Machine-learning estimates, not calculations

[ML-predicted HSE06] monoclinic HfO2, Ca_Hf-N_i pair: charge-neutral pair binding energy = 3.77 eV